N(O) in AcTaO4 (I41/a, #88) (in the growth environment that most promotes this defect) was studied in ML-r2SCAN with HSE06 band edges (remark: further charges may be stable), where its formation energy ΔEf with the Fermi level at the center of the bandgap equals 1.45 eV. Within ML-r2SCAN+rVV10, a (1 0 0)-oriented Fe3ZnTe4 surface (P-43m, #215) is found to have a specific surface energy of 0.49 J m⁻². Within ML-HSE06 with spin–orbit coupling, the junction between In0.5625Al0.1875Ga0.25As0.625P0.375 and GaAs1−xSbx (x = 0.125) grown on InAs(001) (remark: this method failed a lab check) is found to have a valence band offset (first layer relative to the second layer) of -0.42 eV. Within ML-r²SCAN, K3SrP5H6O18 (Cc, #9) is found to have a mean linear CTE at 300 K of 17.6 10⁻⁶/K. magnesium titanate (MgTiO3) (Pm-3m, #221) was studied in ML-r²SCAN, where its shear elastic modulus equals 100 GPa. Sc12AgIn3 (P4/mmm, #123) was studied in ML-r²SCAN, where its predicted band gap Eg equals 0.00 eV. Within ML-r²SCAN, Cu4Au3Ge (P4/mmm, #123) is found to have a shear elastic modulus of 25.7 GPa. Li4VSn2RuF16 (Cmm2, #35) was studied in ML-r²SCAN, where its CBM effective mass equals 29 m_e.